Machine-learning estimates, not calculations

crystal & symmetry & system & theory & migration barrier [eV] \\
\hline
hafnium dioxide & P2₁/c & Feᵢ diffusion, monoclinic, doubly positive & ML-predicted r2SCAN & 3.45 \\
LaAlO3 & R-3c & In migration by the interstitial mechanism, rhombohedral, charge +1 & ML-r2SCAN & 1.12 \\